Surrogate-model predictions

[ML-predicted r²SCAN+rVV10] film of Cu(001) on Sr-terminated SrZrO3(010) (remark: this method failed a lab check: a work of adhesion's change between two substrates): work of separation (WoS) = 1.03 J/m²